Surrogate-model predictions

Task: estimate the ML-predicted HSE06 result for one Mg atom in place of a host Si atom in the first coordination shell of Nb occupying one Si site in 3C-SiC (remark: shallow levels aren't counted).
Answer: +1/0 charge-state transition energy above the VBM 0.18 eV

Task: estimate the ML-estimated HSE06 result for Be on the Hf site paired with Se replacing an O atom in monoclinic HfO2 (P21/c) (remark: shallow levels aren't counted).
Answer: depth of the +6/+4 level below the CBM 5.21 eV

Q: What does surrogate HSE06 give for a vacancy of Zn next to interstitial F in wurtzite ZnO (P63mc) (remark: shallow levels aren't counted)?
A: The depth of the -1/-2 level below the CBM is 0.76 eV.

Q: What does surrogate HSE06 give for the C_As-Re_Ga pair in zinc-blende GaAs (remark: shallow levels aren't counted)?
A: The (0/-1) level measured from the valence band maximum is 1 eV.

Task: estimate the ML-HSE06 result for the first-neighbour pair formed by Fe at an interstitial site and Ga occupying one Al site in wurtzite AlN (P63mc) (remark: shallow levels aren't counted).
Answer: +2/+1 thermodynamic level (from VBM) 1.21 eV

Q: What does ML-HSE06 give for the Al_Si-Na_i pair in HfSiO4 (I41/amd)?
A: The binding energy for E_F pinned at the valence band's top is 0.12 eV.

Task: estimate the ML-estimated r2SCAN result for interstitial H with charge +1 in In2O3 (bixbyite).
Answer: rate-limiting migration barrier 0.96 eV